Estimated by a model fitted to DFT

Compound; Space group; Case; Method; Remark; Result
monoclinic ZrO2; P21/c; Al on Zr's site next to interstitial O; ML-predicted HSE06; -; binding energy E_b (energy released on pairing) for (Al_Zr-O_i)⁺ from Al_Zr⁻ + O_i²⁺ 1.58 eV
zinc-blende InP; -; Fe interstitial defect next to a Cu interstitial defect; surrogate HSE06; -; binding energy E_b (energy released on pairing) for (Cu_i-Fe_i)⁺ from Cu_i⁺ + Fe_i⁰ 0.24 eV
cubic Y2O3; -; Y monovacancy next to a Se substitutional on O; ML-estimated HSE06; -; binding energy E_b (energy released on pairing) for (Se_O-V_Y)⁻ from Se_O⁰ + V_Y⁻ 3.95 eV
diamond cubic Si; Fd-3m; Bi on Si's site next to Pd on Si's site; estimated HSE06; shallow levels aren't counted; (0/+) charge transition level above the VBM 0.5 eV
theta-Al2O3; C2/m; Zn substitutional on Al next to a S substitutional on O; estimated HSE06; -; binding energy E_b (energy released on pairing) for neutral pair from neutral constituents 1.53 eV
Ga1 In1 O4 Zn1; P2/m; Si substitutional on Zn next to a P substitutional on Ga, an ordered alloy; ML-estimated HSE06; shallow levels aren't counted; (2+/4+) charge transition level below the CBM 0.7 eV
bixbyite In2O3; Ia-3; Sc substitutional on In next to a Hf substitutional on In; ML-predicted HSE06; shallow levels aren't counted; (+/2+) charge transition level above the VBM 0.09 eV
beta-Ga2O3; C2/m; interstitial K next to interstitial vanadium (V, which isn't a vacancy); surrogate HSE06; -; binding energy E_b (energy released on pairing) for Fermi level at the host's own trapped hole's level -0.86 eV
4H-SiC; -; Cl substitutional on C next to an Al substitutional on Si; estimated HSE06; -; binding energy E_b (energy released on pairing) for neutral pair from neutral constituents 3.68 eV
wurtzite GaN; -; N on the Ga site next to a Cd substitutional on Ga; ML-predicted HSE06; -; binding energy E_b (energy released on pairing) for (Cd_Ga-N_Ga)²⁻ from Cd_Ga⁻ + N_Ga⁻ 0.03 eV
Si3N4; P63/m; Hf migration by the interstitial mechanism, β-phase, charge +4; estimated HSE06; -; migration barrier 0.69 eV
monoclinic HfO2; P21/c; Se substitutional on O next to a Ba substitutional on Hf; ML-predicted HSE06; shallow levels aren't counted; (2-/0) charge transition level above the VBM 2.6 eV